Machine-learning estimates, not calculations

Formula; Method; Work of separation [J/m²]
tetragonal tantalum dioxide (100)/B20 PdGa(100); estimated r²SCAN+rVV10; 1.08
orthorhombic strontium pyroniobate (010)/tetragonal zinc fluoride (100); estimated r²SCAN+rVV10; 0.76